Surrogate-model predictions

LaScO₃(100)/AlGaAs₂(112) [zincblende (110)]
functional: ML-predicted r2SCAN+rVV10
work of separation per unit area: 1.64 J/m2

Tc(0001)/K₂PdCl₄(100)
functional: ML-predicted r2SCAN+rVV10
remark: this method failed a lab check: work of separation
work of separation per unit area: 0.8 J/m2